crystal & space group & system & theory & remark & transition level above valence band (+1/0) [eV] \\
\hline
AgCd2ScS4 & P-1, triclinic & point defect Cd_Ag & ML-HSE06 hybrid DFT & further charges may be stable & 2.2 \\
SrSb2O6 & P63/mcm, hexagonal & point defect Cl_O & ML-r2SCAN with HSE06 band edges & further charges may be stable & 4.1 \\
MgZnO2 & Pna21, orthorhombic & point defect H_i & ML-r2SCAN with HSE06 band edges & further charges may be stable & 3.7 \\
AgGaS2 & I-42d, tetragonal & point defect Sn_Ga & ML-DD-RSH-CAM & further charges may be stable & 2.3 \\
SrMoO4 & I41/a, tetragonal & point defect La_O & ML-r2SCAN with HSE06 band edges & further charges may be stable & 3.8 \\
ZnSiAs2 & Pna21, orthorhombic & point defect V_As & ML-HSE06 hybrid DFT & further charges may be stable & 0.5 \\
SbO(AsO4) & P4/n, tetragonal & point defect F_O & ML-HSE06 hybrid DFT & further charges may be stable & 3.5 \\
α-AlAsO4 & - & point defect Fe_As & ML-DD-RSH-CAM & further charges may be stable & 2.2 \\
BaB2Te4 & Cccm, orthorhombic & point defect B_Te & ML-r2SCAN+rVV10 with HSE06 band edges & further charges may be stable & 0.9 \\
Ba2ZnMoO6 & I4/m, tetragonal & point defect H_i & ML-r2SCAN with HSE06 band edges & further charges may be stable & 3.1 \\
GaInAs2 & P-4m2, tetragonal & point defect As_In & ML-HSE06 hybrid DFT & further charges may be stable & 0.6 \\
In3AsP2 & Cc, monoclinic & point defect O_P & ML-r2SCAN+rVV10 with HSE06 band edges & further charges may be stable & 1.0 \\
CdIn2GeAs4 & I-42m & Sn on In's site & ML-HSE06 hybrid DFT & further charges may be stable & 0.5 \\
Ho2W2O9 & Pbcn, orthorhombic & point defect O_i & ML-HSE06 hybrid DFT & further charges may be stable; 4f levels left out & 1.4 \\
Al2O3 & C2/m, monoclinic & point defect C_O & ML-r2SCAN with HSE06 band edges & further charges may be stable & 2.3 \\
Ca2VN3 & C2/c, monoclinic & point defect v_N & ML-HSE06 hybrid DFT & further charges may be stable & 2.1 \\
cubic Sc2HgS4 & Fd-3m & Sc-on-Hg antisite defect & ML-HSE06 hybrid DFT & further charges may be stable & 1.2 \\
NaBa3SbS6 & R-3c, rhombohedral & point defect V_Sb & ML-DD-RSH-CAM & further charges may be stable & 1.7 \\
Ba2HfO4 & I4/mmm, tetragonal & point defect Rh_Hf & ML-DD-RSH-CAM & further charges may be stable & 1.5 \\
NaGaGeSe4 & I-4 & Na vacancy & ML-DD-RSH-CAM & further charges may be stable & 0.4 \\
HfTiO4 & P2/c & Nb on Hf's site & ML-r2SCAN with HSE06 band edges & further charges may be stable & 3.5 \\
CrSbSe & P21/c, monoclinic & point defect Se_i & ML-HSE06 hybrid DFT & further charges may be stable & 0.2 \\
CsTaB2O6 & Pmn21, orthorhombic & point defect F_O & ML-HSE06 hybrid DFT & further charges may be stable & 4.5 \\
CdAs2S6 & C2/c & Pr on Cd's site & ML-HSE06 hybrid DFT & further charges may be stable; 4f levels left out & 1.5 \\
Sr2In2O5 & C2/m, monoclinic & point defect Ni_In & ML-HSE06 hybrid DFT & further charges may be stable & 0.3 \\
GaSb & F-43m, cubic & point defect Fe_Ga & ML-r2SCAN with HSE06 band edges & further charges may be stable & 0.0 \\
ZnCo2O4 & Fd-3m, cubic & point defect H_i & ML-HSE06 hybrid DFT & further charges may be stable & 2.2 \\
Zn3SeS2 & P31, trigonal & point defect Co_Zn & ML-r2SCAN with HSE06 band edges & further charges may be stable & 0.2 \\
SrS3 & P-421m & interstitial H & ML-r2SCAN with HSE06 band edges & further charges may be stable & 1.0 \\
Pt3ZrO8 & P1 & Pt vacancy & ML-r2SCAN with HSE06 band edges & further charges may be stable & 0.6 \\
Mg3TeO6 & R-3, rhombohedral & point defect N_O & ML-HSE06 hybrid DFT & further charges may be stable & 1.3 \\
Mg6Si2GeSe12 & P-1, triclinic & point defect Si_Se & ML-HSE06 hybrid DFT & further charges may be stable & 1.3 \\